A fitted model's guesses:

With ML-r2SCAN, we obtain for a neutral vacant Rb site in Rb₂PbP₄O₁₂ (I4̄, tetragonal) (μ_Rb at the Rb-rich limit) a defect formation enthalpy ΔHf of 5.54 eV.
Calculations on a neutral vacant N site in Ra₂Y₂N₅ (C2/m, monoclinic) (μ_N at the N-rich limit) with ML-r2SCAN yield a defect formation enthalpy ΔHf of 0.28 eV.
With ML-r2SCAN, we obtain for a neutral vacant N site in Be₃CrN₄ (Pmn2₁, orthorhombic) (μ_N at the N-rich limit) a defect formation enthalpy ΔHf of 2.51 eV.
With ML-r2SCAN, we obtain for a neutral vacant Cu site in CuMg₂GaS₄ (I4̄, tetragonal) (μ_Cu at the Cu-rich limit) a defect formation enthalpy ΔHf of 0.98 eV.
With ML-r2SCAN+rVV10, we obtain for a neutral I vacancy in Cs8PdI6 (I4/mmm) (I-rich) a defect formation enthalpy ΔHf of 3.54 eV.
With ML-r2SCAN, we obtain for a neutral vacant Cu site in Ga₃Cu₇ (C2/m, monoclinic) (μ_Cu at the Cu-rich limit) a defect formation enthalpy ΔHf of 0.28 eV.
With ML-r2SCAN, we obtain for a neutral Cu vacancy in YCu2 (P6/mmm) (Cu-rich) a defect formation enthalpy ΔHf of 0.80 eV.
Calculations on a neutral vacant O site in low-temperature tetragonal La₂CoO₄ (μ_O at the O-rich limit) with ML-r2SCAN+U yield a defect formation enthalpy ΔHf of 5.42 eV.
Calculations on a neutral Ca vacancy in Ca2Sb2O7 (Imma) (Ca-rich) with ML-r2SCAN yield a defect formation enthalpy ΔHf of 10.69 eV.
Calculations on a neutral vacant Pd site in Pd₅P₂ (C2/c, monoclinic) (μ_Pd at the Pd-rich limit) with ML-r2SCAN yield a defect formation enthalpy ΔHf of 0.91 eV.
With ML-r2SCAN, we obtain for a neutral O vacancy in PbUV2O9 (P-1) (O-rich) a defect formation enthalpy ΔHf of 3.37 eV.
With ML-r2SCAN+U, we obtain for a neutral Co vacancy in CoTi2O2(VO4)2 (P21/c) (Co-rich) a defect formation enthalpy ΔHf of 4.55 eV.
Calculations on a neutral V vacancy in Ca2VN3 (Cmce) (V-rich) with ML-r2SCAN yield a defect formation enthalpy ΔHf of 8.19 eV.
Calculations on a neutral vacant N site in BaNi₂N₄ (Cmmm, orthorhombic) (μ_N at the N-rich limit) with ML-r2SCAN yield a defect formation enthalpy ΔHf of 0.98 eV.
Calculations on a neutral vacant C site in Ti₃FeC (Imm2, orthorhombic) (μ_C at the C-rich limit) with ML-r2SCAN yield a defect formation enthalpy ΔHf of 2.13 eV.
Calculations on a neutral vacant Ga site in GaGeSe (R3̄m, rhombohedral) (μ_Ga at the Ga-rich limit) with ML-r2SCAN yield a defect formation enthalpy ΔHf of 2.24 eV.
With ML-r2SCAN, we obtain for a neutral vacant O site in GeSn₂O₆ (C2, monoclinic) (μ_O at the O-rich limit) a defect formation enthalpy ΔHf of 2.80 eV.
Calculations on a neutral Ge vacancy in Li2Mg2Ge5O13 (P-1) (Ge-rich) with ML-r2SCAN yield a defect formation enthalpy ΔHf of 8.58 eV.
Calculations on a neutral vacant In site in Sc₄InS₂ (Cmcm, orthorhombic) (μ_In at the In-rich limit) with ML-r2SCAN yield a defect formation enthalpy ΔHf of 2.37 eV.
Calculations on a neutral vacant O site in Be₇P₃ON₉ (Pmm2, orthorhombic) (μ_O at the O-rich limit) with ML-r2SCAN yield a defect formation enthalpy ΔHf of 6.13 eV.
With ML-r2SCAN, we obtain for a neutral vacant Ir site in Ra₂CdTeIr₃O₁₁ (P2₁/c, monoclinic) (μ_Ir at the Ir-rich limit) a defect formation enthalpy ΔHf of 1.95 eV.
With ML-r2SCAN, we obtain for a neutral vacant Pd site in CoNiPd₆ (P4/mmm, tetragonal) (μ_Pd at the Pd-rich limit) a defect formation enthalpy ΔHf of 1.24 eV.
With ML-r2SCAN+U, we obtain for a neutral vacant O site in K₂SeO₄ (Fd3̄m, cubic) (μ_O at the O-rich limit) a defect formation enthalpy ΔHf of 1.52 eV.
Calculations on a neutral vacant N site in ZrV₄N₆ (Cmcm, orthorhombic) (μ_N at the N-rich limit) with ML-r2SCAN yield a defect formation enthalpy ΔHf of 1.67 eV.